Estimates for ideal, clean interfaces

ML-r²SCAN+rVV10 gives YbIn(111) [Pm-3m]/ScPt(110) [Pm-3m] a W_sep of 2.2 J/m^2.

ML-r²SCAN+rVV10 gives F-43m BeS(110) on Pnma Sr3SiO(100) a W_sep of 0.7 J/m^2.

ML-r²SCAN+rVV10 predicts that Co2FeSi(110) [Fm-3m]/Ag(100) [Fm-3m] has a W_sep of 2.6 J/m^2.

ML-r²SCAN+rVV10 predicts that CoAl(110) on SrMoO3(110) (cubic perovskite structure) (remark: this method has passed no lab check, and failed one on pairs that react) has a W_sep of 1.9 J/m^2.

ML-r²SCAN+rVV10 gives Cu2SnTe3(010) [Imm2]/Ti2O(10-10) [P-3m1] a W_sep of 2.6 J/m^2.

ML-r²SCAN+rVV10 predicts that P63/mmc Nb2AlC(0001) on Fm-3m Pt(110) has a W_sep of 6 J/m^2.

ML-r²SCAN+rVV10 predicts that Fm-3m Pt(111) on P21/m TiS3(001) (remark: this method failed a lab check: work of separation) has a W_sep of 1.4 J/m^2.

ML-r²SCAN+rVV10 gives Be(0001) [P6_3/mmc]/NbSe3(10-1) [P2_1/m] a W_sep of 0.4 J/m^2.